Estimated by a model fitted to DFT

HoN(100) [Fm3̄m] deposited on Zr₃GeO₈(001) [I4̄2m] by estimated r2SCAN+rVV10 → ideal work of separation 1.81 J m⁻²
Bi(0001) on TiSi2(111) (C49 structure) by estimated r2SCAN+rVV10 (remark: this method has passed no lab check, and failed one on pairs that react) → ideal work of separation 0.68 J m⁻²
V₂GaC(0001) [P6₃/mmc] deposited on WC(101̄0) [P6̄m2] by estimated r2SCAN+rVV10 → ideal work of separation 6.34 J m⁻²
RuAl(110) [Pm3̄m] deposited on ScGe₂(021) [Cmcm] by estimated r2SCAN+rVV10 → ideal work of separation 3.24 J m⁻²
Fe(110)/VB(111) by estimated r2SCAN+rVV10 (remark: this method has passed no lab check, and failed one on pairs that react) → ideal work of separation 5.09 J m⁻²
LaZn₅(0001) [P6/mmm] deposited on Co₂MnSn(111) [Fm3̄m] by estimated r2SCAN+rVV10 → ideal work of separation 3.54 J m⁻²
CuAu(101)/quartz-structured GeO₂(0001) by estimated r2SCAN+rVV10 (remark: this method failed a lab check: a work of adhesion's change between two substrates) → ideal work of separation 0.54 J m⁻²
TmIn₃(110) [Pm3̄m] deposited on ScPt₃(110) [Pm3̄m] by estimated r2SCAN+rVV10 → ideal work of separation 3.7 J m⁻²
NbSb₂(101̄) [C2/m] deposited on PdCu₃(100) [Pm3̄m] by estimated r2SCAN+rVV10 → ideal work of separation 2.09 J m⁻²
I-42m V3S(110) on Pm-3m YPd3(110) by estimated r2SCAN+rVV10 → ideal work of separation 2.91 J m⁻²
ZrNi₃(0001) [P6₃/mmc] deposited on YAlO₃(110) [Pnma] by estimated r2SCAN+rVV10 (remark: this method failed a lab check: work of separation) → ideal work of separation 1.96 J m⁻²
MgPd(110) [Pm3̄m] deposited on TiC(100) [Fm3̄m] by estimated r2SCAN+rVV10 → ideal work of separation 1.9 J m⁻²
Pm-3n Mo3Ge(110) on F-43m AlP(110) by estimated r2SCAN+rVV10 (remark: this method failed a lab check: work of separation) → ideal work of separation 2.75 J m⁻²
TiAl(110) [P4/mmm] deposited on Cr₃C(011) [Pnma] by estimated r2SCAN+rVV10 → ideal work of separation 4.41 J m⁻²
P63/mmc Er(0001) on P3121 AlPO4(0001) by estimated r2SCAN+rVV10 (remark: this method failed a lab check: work of separation) → ideal work of separation 2.56 J m⁻²
Ti₃AlC₂(0001) [P6₃/mmc] deposited on TiIr₃(100) [Pm3̄m] by estimated r2SCAN+rVV10 → ideal work of separation 6.38 J m⁻²